# A fitted model's guesses (not first-principles results)

compound; symmetry; functional; effective mass of holes [m_e]
Ge2MgSe5; C222_1, orthorhombic; ML-r2SCAN+rVV10; 1.24
GaMoNbO7; Cc, monoclinic; ML-r2SCAN; 4.1